Compound  Space group  System  Theory  Ionisation energy of the defect's deepest level with respect to the closer band edge [eV]
Sc2Si2O7  P41212  interstitial H  ML-r2SCAN, against HSE06's band edges  2.04
ordered Sb$_2$Se$_{0.75}$S$_{2.25}$  P$\bar{1}$  boron in an interstitial position ($\mathrm{B_{i}}$)  ML-r2SCAN+rVV10, against HSE06's band edges  0.66
Bi$_{14}$Mo$_5$O$_{36}$  C2  fluorine in an interstitial position ($\mathrm{F_{i}}$)  ML-r2SCAN, against HSE06's band edges  1.01
LaZnPO  P4/nmm  silver in an interstitial position ($\mathrm{Ag_{i}}$)  ML-r2SCAN, against HSE06's band edges  0.210
ordered Mg$_{0.25}$Zn$_{0.75}$Se  P$\bar{4}$3m  phosphorus substituting for selenium ($\mathrm{P_{Se}}$)  ML-r2SCAN, against HSE06's band edges  0.79
CaS  P63mc  Ag on Ca's site  ML-r2SCAN, against HSE06's band edges  1.47
Ti$_2$SnO$_6$  P$\bar{3}$1m  gallium substituting for tin ($\mathrm{Ga_{Sn}}$)  ML-r2SCAN, against HSE06's band edges  0.65
Tl2U2O7  Imma  P on O's site  ML-r2SCAN, against HSE06's band edges  1.27
BaMgBiF  P4/nmm  germanium substituting for bismuth ($\mathrm{Ge_{Bi}}$)  ML-r2SCAN+rVV10, against HSE06's band edges  0.320
CdSiTe$_3$  P4$_2$/mnm  cadmium vacancy ($\mathrm{V_{Cd}}$)  ML-r2SCAN+rVV10, against HSE06's band edges  0.53
Ag$_2$SiSe$_2$S  Cmc2$_1$  magnesium in an interstitial position ($\mathrm{Mg_{i}}$)  ML-r2SCAN+rVV10, against HSE06's band edges  0.60